Pb₂CuBS₄(100) surface (space group I4̄, No. 82) was studied in ML-r2SCAN, where its valence band maximum below the vacuum level equals 4.99 eV. Within ML-r²SCAN+D4, the (110) facet of strontium bromate (Sr(BrO₃)₂) (space group Cmm2, No. 35) is found to have a valence band maximum below the vacuum level of 7.30 eV. Within ML-r2SCAN, the (12̄1) facet of K₆FeSi₈ (potassium iron silicide) (space group P1̄, No. 2) is found to have a valence band maximum below the vacuum level of 2.25 eV. Within ML-r²SCAN+rVV10, the (101) facet of RbVP₂ (rubidium vanadium phosphide) (space group I4̄2d, No. 122) is found to have a valence band maximum below the vacuum level of 3.53 eV. The (100) facet of Rb₃Pb₂Br₇ (rubidium lead bromide) (space group P2₁/c, No. 14) was studied in ML-r²SCAN+rVV10, where its valence band maximum below the vacuum level equals 6.24 eV. The (010) surface of Fe2Si3 (space group Pbcn) was studied in ML-r²SCAN+rVV10, where its valence band maximum below the vacuum level equals 4.95 eV. Within ML-r2SCAN, C₄₈H₂₆S₂(203̄) surface (space group C2, No. 5) is found to have a valence band maximum below the vacuum level of 4.82 eV. Within ML-r2SCAN, Rb₃Sb₂Cl₉(101̄2) surface (space group P31c, No. 159) is found to have a valence band maximum below the vacuum level of 6.03 eV. The (101) facet of Gd₃CuO₆ (gadolinium copper oxide) (space group P1̄, No. 2) was studied in ML-r2SCAN, where its valence band maximum below the vacuum level equals 5.91 eV. Within ML-r2SCAN, the (001) facet of ZrPbO₄ (zirconium lead oxide) (space group I4₁/a, No. 88) is found to have a valence band maximum below the vacuum level of 7.34 eV. Within ML-r2SCAN, the (310) facet of Cs₃TiF₇ (cesium titanium fluoride) (space group P4/mbm, No. 127) is found to have a valence band maximum below the vacuum level of 6.03 eV. Within ML-r²SCAN+U+rVV10, the (112̄0) facet of Tl₄MnCl₆ (thallium manganese chloride) (space group R3̄c, No. 167) is found to have a valence band maximum below the vacuum level of 5.91 eV. ordered Cs₃K₀.₅Rb₂.₅AgH₇(101̄2) surface (space group P3̄m1, No. 164) was studied in ML-r²SCAN+rVV10, where its valence band maximum below the vacuum level equals 3.05 eV. The (101̄0) facet of Ni₆Lu₂O₉ (nickel lutetium oxide) (space group P3̄1m, No. 162) was studied in ML-r2SCAN, where its valence band maximum below the vacuum level equals 4.83 eV. The (022̄1) facet of GaTiV₂O₆ (gallium titanium vanadium oxide) (space group R3, No. 146) was studied in ML-r2SCAN, where its valence band maximum below the vacuum level equals 4.31 eV. Within ML-r2SCAN, ErZnAsO(102) surface (space group P4/nmm, No. 129) (remark: 4f levels left out) is found to have a valence band maximum below the vacuum level of 3.88 eV. The (211) surface of Gd2(CN2)NBr (space group P4/mbm) was studied in ML-r²SCAN+rVV10, where its valence band maximum below the vacuum level equals 4.56 eV. Within ML-r2SCAN, the (100) surface of BeCd2Ga2O6 (space group P4122) is found to have a valence band maximum below the vacuum level of 5.99 eV. Within ML-r2SCAN, the (001) surface of BaZnSbTe4 (space group P-1) is found to have a valence band maximum below the vacuum level of 4.65 eV. GaSi₂Se₂(0001) surface (space group P3̄m1, No. 164) was studied in ML-r²SCAN+rVV10, where its valence band maximum below the vacuum level equals 5.30 eV. Be₂₇SeS₂₆(112̄0) surface (space group R3m, No. 160) was studied in ML-r2SCAN, where its valence band maximum below the vacuum level equals 6.44 eV. The (10-10) surface of CF3 (space group P63mc) was studied in ML-r2SCAN, where its valence band maximum below the vacuum level equals 9.45 eV. Within ML-r2SCAN, the (10-11) surface of Y6CrO12 (space group R-3) is found to have a valence band maximum below the vacuum level of 5.94 eV. The (112) facet of LuPaPbO₆ (lutetium protactinium lead oxide) (space group I4₁/amd, No. 141) was studied in ML-r2SCAN, where its valence band maximum below the vacuum level equals 6.72 eV. Within ML-r2SCAN, the (0001) surface of Sr7Ta2O12 (space group R32) is found to have a valence band maximum below the vacuum level of 3.24 eV. Within ML-r2SCAN, the (100) facet of MgAl₃SnN₅ (magnesium aluminum tin nitride) (space group I4̄, No. 82) is found to have a valence band maximum below the vacuum level of 4.98 eV. Within ML-r²SCAN+rVV10, LaHgO₂Cl(100) surface (space group P2₁/m, No. 11) is found to have a valence band maximum below the vacuum level of 6.95 eV. The (110) facet of CaZnSnO₄ (calcium zinc tin oxide) (space group Imma, No. 74) was studied in ML-r2SCAN, where its valence band maximum below the vacuum level equals 5.47 eV. Within ML-r²SCAN+rVV10, the (112̄0) facet of InAlS₃ (indium aluminum sulfide) (space group P6₁, No. 169) is found to have a valence band maximum below the vacuum level of 6.43 eV. Within ML-r²SCAN+rVV10, In₂BN₃(100) surface (space group Imm2, No. 44) is found to have a valence band maximum below the vacuum level of 5.12 eV. Within ML-r²SCAN+rVV10, the (001) facet of sodium orthotitanate (Na₄TiO₄) (space group P1̄, No. 2) is found to have a valence band maximum below the vacuum level of 4.50 eV. Within ML-r²SCAN+rVV10, the (021) facet of LiBiO₂ (lithium bismuth oxide) (space group Ibam, No. 72) is found to have a valence band maximum below the vacuum level of 4.99 eV.